Estimates for ideal, clean interfaces

{"compound": "P63/mmc Tl(0001) on C2/c ZnSiO3(100)", "method": "ML-estimated r2SCAN+rVV10", "remark": "this method failed a lab check: work of separation", "work of separation [J/m²]": 0.95}
{"compound": "film of Na2Se (111) (Fm-3m) on MnTe (0001) (P63/mmc)", "method": "ML-estimated r2SCAN+rVV10", "work of separation [J/m²]": 0.29}
{"compound": "film of SrCuAs (10-12) (P63/mmc) on CdS (110) (F-43m)", "method": "ML-estimated r2SCAN+rVV10", "work of separation [J/m²]": 1.31}
{"compound": "film of HfMo2 (110) (Fd-3m) on HfSe3 (001) (P21/m)", "method": "ML-estimated r2SCAN+rVV10", "remark": "this method failed a lab check: work of separation", "work of separation [J/m²]": 2.44}
{"compound": "Cmce Ga(100) on P63/mmc Ru(0001)", "method": "ML-estimated r2SCAN+rVV10", "work of separation [J/m²]": 3.68}
{"compound": "film of Mo3Si (111) (Pm-3n) on Na3As (0001) (P63/mmc)", "method": "ML-estimated r2SCAN+rVV10", "remark": "this method failed a lab check: work of separation", "work of separation [J/m²]": 1.48}
{"compound": "P4132 Ta3Al2C(100) on P213 PdGa(100)", "method": "ML-estimated r2SCAN+rVV10", "work of separation [J/m²]": 3.49}
{"compound": "film of Sc3InN (110) (Pm-3m) on LiZn (100) (Fd-3m)", "method": "ML-estimated r2SCAN+rVV10", "work of separation [J/m²]": 2.16}
{"compound": "film of TiAlN2 (001) (P4/mmm) [rock salt (100)] on MgIn2S4 (100) (Fd-3m)", "method": "ML-estimated r2SCAN+rVV10", "remark": "this method failed a lab check: work of separation", "work of separation [J/m²]": 1.33}
{"compound": "Pt (111)/NbC (110) interface", "method": "ML-estimated r2SCAN+rVV10", "remark": "this method has passed no lab check, and failed one on pairs that react", "work of separation [J/m²]": 4.43}
{"compound": "film of Y3Ge5 (001) (Fdd2) on In (101) (I4/mmm)", "method": "ML-estimated r2SCAN+rVV10", "work of separation [J/m²]": 1.17}
{"compound": "film of YSi (001) (Cmcm) on Co2MnSi (110) (Fm-3m)", "method": "ML-estimated r2SCAN+rVV10", "work of separation [J/m²]": 2.65}
{"compound": "film of InTe (110) (Fm-3m) on CeO2 (110) (Fm-3m)", "method": "ML-estimated r2SCAN+rVV10", "remark": "this method failed a lab check: work of separation", "work of separation [J/m²]": 0.72}
{"compound": "film of NdPt2 (110) (Fd-3m) on B6O (01-12) (R-3m)", "method": "ML-estimated r2SCAN+rVV10", "remark": "this method failed a lab check: work of separation", "work of separation [J/m²]": 2.95}
{"compound": "film of ErMg (110) (Pm-3m) on SmRh (110) (Pm-3m)", "method": "ML-estimated r2SCAN+rVV10", "work of separation [J/m²]": 2.53}
{"compound": "Tl (0001)/Nb2C (0001) interface", "method": "ML-estimated r2SCAN+rVV10", "remark": "this method has passed no lab check, and failed one on pairs that react", "work of separation [J/m²]": 2.35}
{"compound": "film of La2O2Te (102) (I4/mmm) on SrCaGe (001) (Pnma)", "method": "ML-estimated r2SCAN+rVV10", "work of separation [J/m²]": 0.75}
{"compound": "film of CuAl2 (110) (I4/mcm) on Mo (110) (Im-3m)", "method": "ML-estimated r2SCAN+rVV10", "work of separation [J/m²]": 3.93}
{"compound": "film of Nb3Sn (100) (Pm-3n) on ZnGeP2 (100) (I-42d)", "method": "ML-estimated r2SCAN+rVV10", "remark": "this method failed a lab check: work of separation", "work of separation [J/m²]": 3.19}
{"compound": "film of Mo3Si (100) (Pm-3n) on V3S (110) (I-42m)", "method": "ML-estimated r2SCAN+rVV10", "work of separation [J/m²]": 3.73}
{"compound": "P4/mmm CuAu(001) on R-3m RbHoO2(0001)", "method": "ML-estimated r2SCAN+rVV10", "remark": "this method failed a lab check: work of separation", "work of separation [J/m²]": 0.5}
{"compound": "film of Ta2Se (001) (P4/nmm) on Y2C (0001) (R-3m)", "method": "ML-estimated r2SCAN+rVV10", "work of separation [J/m²]": 1.81}
{"compound": "film of Nb2GaC (0001) (P63/mmc) on MoO2 (10-1) (P21/c)", "method": "ML-estimated r2SCAN+rVV10", "work of separation [J/m²]": 3.64}
{"compound": "film of K2HgO2 (001) (I4/mmm) on HfGeTe4 (010) (Cmc21)", "method": "ML-estimated r2SCAN+rVV10", "work of separation [J/m²]": 0.24}
{"compound": "P63/mmc Cr2AlC(0001) on Cc Cu2GeS3(010)", "method": "ML-estimated r2SCAN+rVV10", "remark": "this method failed a lab check: work of separation", "work of separation [J/m²]": 3.43}
{"compound": "film of MgAg (100) (Pm-3m) on V3B4 (001) (Immm)", "method": "ML-estimated r2SCAN+rVV10", "work of separation [J/m²]": 2.56}
{"compound": "Pnma LaYO3(100) on Pmc21 ScAlN2(110) [wurtzite (10-10)]", "method": "ML-estimated r2SCAN+rVV10", "work of separation [J/m²]": 2.12}
{"compound": "Cd (0001)/NbSi2 (0001) interface", "method": "ML-estimated r2SCAN+rVV10", "remark": "this method has passed no lab check, and failed one on pairs that react", "work of separation [J/m²]": 1.88}
{"compound": "Na (110)/Zr-ended Zr2SnC (0001) interface", "method": "ML-estimated r2SCAN+rVV10", "remark": "this method has passed no lab check, and failed one on pairs that react", "work of separation [J/m²]": 1.26}
{"compound": "Pm-3n Mo3Ga(111) on P-6m2 InSe(0001)", "method": "ML-estimated r2SCAN+rVV10", "remark": "this method failed a lab check: work of separation", "work of separation [J/m²]": 1.99}
{"compound": "P63/mmc BaNiO3(10-10) on R-3 ZnPdF6(0001)", "method": "ML-estimated r2SCAN+rVV10", "work of separation [J/m²]": 1.13}
{"compound": "Rh (001)/polar orthorhombic hafnia-structured ZrO2 (110) interface", "method": "ML-estimated r2SCAN+rVV10", "remark": "this method failed a lab check: a work of adhesion's change between two substrates", "work of separation [J/m²]": 1.82}